{"formula": "Co3(PO4)2", "sg": "P21/c", "xc": "ML-r²SCAN+U and HSE06", "low-frequency dielectric constant": 7.1}
{"formula": "Li2PaSbO6", "sg": "R-3", "xc": "ML-r²SCAN", "hole mass [m0]": 2.02}
{"formula": "β-Ga0.5Al1.5O3/β-Ga1.25Al0.75O3 (substrate: β-Ga2O3(010))", "xc": "an ML model of a dielectric-dependent hybrid + spin-orbit coupling", "remark": "this method failed a lab check", "band offset VBM(β-Al1.5Ga0.5O3) − VBM(β-Al0.75Ga1.25O3) [eV]": -0.15}
{"formula": "MgZnSbI", "sg": "Pnma", "xc": "ML-r²SCAN", "me* [m0]": 0.254}
{"formula": "Sc4Ta2C5", "sg": "Cm", "xc": "ML-r²SCAN", "estimated band gap [eV]": 0.00}
{"formula": "La2ScTaO7", "sg": "Imma", "case": "(101) slab, from the bulk band edges", "xc": "ML-r²SCAN+U", "IP [eV]": 5.96}
{"formula": "BiSb2S5", "sg": "P-1", "xc": "ML-r²SCAN+rVV10", "me* [m0]": 0.44}
{"formula": "magnesium indium telluride (MgIn2Te4)", "sg": "Amm2", "case": "(010) slab", "xc": "ML-r²SCAN+rVV10", "IP [eV]": 5.44}
{"formula": "H4C7N", "sg": "Pm", "case": "temperature: 300", "xc": "ML-r²SCAN+rVV10", "κL (avg., isotopically pure, 300 K, r2SCAN-BTE) [W/mK]": 4.3}
{"formula": "Mg3Al4B8O21", "sg": "Cmcm", "case": "missing O atom", "xc": "ML-HSE", "remark": "further charges may be stable", "(+1/0) level relative to the valence band maximum [eV]": 3.64}
{"formula": "Ca3C3Se", "sg": "Cmmm", "case": "I atom occupying a Se lattice site", "xc": "ML-HSE", "remark": "further charges may be stable", "(0/-1) level relative to the valence band maximum [eV]": 1.88}
{"formula": "MgSc4Zn3O10", "sg": "P21/c", "xc": "ML-r²SCAN+U", "formation energy per atom [eV per atom]": -3.04}
{"formula": "CuZnBeSi4BN8", "sg": "Pmn21", "xc": "ML-HSE", "estimated band gap [eV]": 4.21}
{"formula": "Nb2S3", "sg": "P21/m", "case": "(10-1) surface", "xc": "ML-r²SCAN", "vacuum work function [eV]": 4.79}
{"formula": "LiAlSiS4·H2S", "sg": "Pna21", "case": "(100) slab, from the bulk band edges", "xc": "ML-HSE", "IP [eV]": 6.72}
{"formula": "Na2Ag2ThTe4", "sg": "C2/m", "xc": "ML-r²SCAN", "formation energy per atom [eV per atom]": -0.94}
{"formula": "HfNbSi2", "sg": "Pmc21", "case": "(010) slab", "xc": "ML-RPBE", "RPBE adsorption energy of N [eV]": -0.89}
{"formula": "a-Si27As17S56", "xc": "ML-r²SCAN+rVV10", "remark": "a learned potential made the glass", "E_form [eV per atom]": -0.45}
{"formula": "amorphous 81.7SiO2-10.1Al2O3-8.3La2O3 (mol%)", "xc": "an ML model of a learned potential", "dens. [g/cc]": 2.88}
{"formula": "SrSnTeO6", "sg": "P312", "case": "Cl atom occupying an O lattice site", "xc": "ML-DD-RSH-CAM", "remark": "further charges may be stable", "(+1/0) level relative to the valence band maximum [eV]": 5.40}
{"formula": "amorphous 72.6TiO2-27.4Ga2O3 (mol%)", "xc": "ML-r²SCAN+rVV10", "remark": "a learned potential made the glass", "dens. [g/cc]": 4.39}
{"formula": "ZrIr2/InAlP2 (110) interface", "xc": "ML-r²SCAN", "interfacial energy per unit area (γ_int) [J m⁻²]": 0.54}
{"formula": "Cs2Co2PaO6", "sg": "P21/m", "xc": "ML-HSE", "optical dielectric constant": 3.67}
{"formula": "SrPt2AuN", "sg": "P4mm", "xc": "ML-r²SCAN", "estimated band gap [eV]": 0.00}